Machine-learning estimates, not calculations

1. I4/mmm NbGa$_{3}$(001)/R-3m NaLuS$_{2}$(10-14) interface: ML-estimated r²SCAN+rVV10 (remark: this method failed a lab check: work of separation) W$_{sep}$ 1.5 J/m2
2. P6$_{3}$/mmc Co(10-11)/Pm-3m LaCd(100) interface: ML-estimated r²SCAN+rVV10 W$_{sep}$ 3.3 J/m2
3. P-6m2 WN(10-12)/I4/mmm Ba$_{2}$PbO$_{4}$(001) interface: ML-estimated r²SCAN+rVV10 (remark: this method failed a lab check: work of separation) W$_{sep}$ 2.3 J/m2
4. P2/c ScNbO$_{4}$(110)/Fd-3m Ca$_{2}$Nb$_{2}$O$_{7}$(110) interface: ML-estimated r²SCAN+rVV10 W$_{sep}$ 1.1 J/m2
5. Cmcm SrSn(010)/R-3m Sb(0001) interface: ML-estimated r²SCAN+rVV10 W$_{sep}$ 0.7 J/m2
6. Fd-3m YIr2(110) on I4/mmm TiAl3(112): ML-estimated r²SCAN+rVV10 W$_{sep}$ 4.2 J/m2
7. I4$_{1}$md NbP(103)/R-3c Ni$_{3}$C(10-14) interface: ML-estimated r²SCAN+rVV10 W$_{sep}$ 3.9 J/m2
8. P6$_{3}$/mmc Tc(10-11)/R-3m AgScO$_{2}$(01-12) interface: ML-estimated r²SCAN+rVV10 (remark: this method failed a lab check: work of separation) W$_{sep}$ 2.2 J/m2